# Properties predicted by machine learning for materials that may not exist (not simulated directly)

[ML-r2SCAN+U] MnInSbO6 (P21/c): magnetic polarization J = 0.010 T
[ML-r2SCAN+rVV10] C18H12CrN3Te2 (P-1): magnetic polarization J = 0.037 T